- InAlAs (62.5% In)/InP heterostructure (substrate: AlP(001)): ML-HSE06 with spin–orbit coupling (remark: this method failed a lab check) valence-band offset (In0.625Al0.375As minus InP) 0.35 eV
- monoclinic Ca3Au4Al7 [C2/m, #12]: ML-r2SCAN meta-GGA heat of formation -0.60 eV atom⁻¹
- hexagonal ruthenium metal (Ru) [P63/mmc, #194], single tungsten impurity atom: ML-r2SCAN meta-GGA impurity solution energy relative to its pure element -0.19 eV
- film of Y3Al5O12(110) [Ia-3d] on Y3Al5O12(100) [Ia-3d]: ML-r²SCAN+rVV10 (remark: this method failed a lab check) interface separation energy 2.84 J m-2
- Fe8NiPt2Rh [I4/mmm], neutral Ni vacancy, Ni-rich: ML-r2SCAN meta-GGA formation energy 1.60 eV
- interface between Al(001) and Fe2P-structured Pd2Si(11−21): ML-r²SCAN+rVV10 (remark: this method failed a lab check) work of interfacial separation per unit area 2.68 J m-2
- rhombohedral La3GaFe8 [R3m, #160]: ML-r2SCAN meta-GGA estimated energy gap 0.00 eV
- La0.5Bi0.5Ga0.75In0.25O3/CaZrO3 heterostructure (substrate: LaGaO3(001)): an ML model of a dielectric-dependent hybrid with spin–orbit coupling (remark: this method failed a lab check) valence-band offset (La0.5Bi0.5Ga0.75In0.25O3 minus CaZrO3) 1.05 eV
- rhombohedral Ca7O10 [R32, #155]: ML-r2SCAN meta-GGA r2SCAN high-frequency relative permittivity 3.34
- rhombohedral ScPaSe4 [R-3m, #166]: ML-r2SCAN meta-GGA (remark: without LO-TO splitting) highest Γ-point phonon frequency 235 cm-1
- orthorhombic Li6Cu2AgSe6 [Immm, #71]: ML-HSE06 hybrid DFT estimated energy gap 0.00 eV
- triclinic ordered Cs2Te1.5Se1.5 (01-1) [P1, #1]: ML-r2SCAN meta-GGA surface formation energy 0.17 J m-2
- cubic Sr4SiAs4 [P-43n, #218], Mo on the Si site (Mo(Si)): ML-r²SCAN+rVV10 with HSE06 band edges (remark: further charges may be stable) E(-1/0) - E_VBM 1.25 eV
- trigonal Hg3SnS2F6 [P-3m1, #164]: ML-r²SCAN+rVV10 estimated energy gap 3.37 eV
- monoclinic Ca4MgO5 [C2/m, #12]: ML-r²SCAN+U effective hole mass 1.98 m₀
- BL MnTiTe3: ML-r²SCAN+rVV10 (remark: this method failed a lab check) separation work 0.337 J m-2
- rhombohedral Pt2BP7Br24 (11-20) [R3m, #160]: ML-r²SCAN+rVV10 IP 6.41 eV
- cubic ordered GaSb0.75As0.25 [P-43m, #215], Mg interstitial (Mg(i)): an ML model of the study of a defect (r²SCAN+rVV10, against HSE06's band edges) (remark: further charges may be stable) mid-gap defect formation energy in the most favourable chemical-potential limit 1.32 eV
- H24C22N3ClO7 [P21]: ML-HSE06 hybrid DFT estimated energy gap 3.55 eV
- glassy tantalum niobium barium oxide (Nb/(Ta+Nb+Ba) = 0.44, Ba/(Ta+Nb+Ba) = 0.06): ML-r²SCAN+rVV10 (remark: a learned potential made the glass) density 5.89 g/cm³
- interface between Ni(111) and matlockite-structured BiOCl(001): ML-r²SCAN+rVV10 with HSE06 band edges ΦBn -0.09 eV
- Pd(111) on ZnF2(110) (rutile structure): ML-r²SCAN+rVV10 (remark: this method failed a lab check) work of interfacial separation per unit area 0.71 J m-2
- HgGa6GeSb8 [F-43m], (110) surface: ML-r2SCAN meta-GGA surface formation energy 0.49 J m-2
- In0.875Al0.125P0.625Sb0.375/In0.75Al0.25As0.75Sb0.25 heterostructure (substrate: InAs(001)): ML-HSE06 with spin–orbit coupling (remark: this method failed a lab check) valence-band offset (In0.875Al0.125P0.625Sb0.375 minus In0.75Al0.25As0.75Sb0.25) 0.01 eV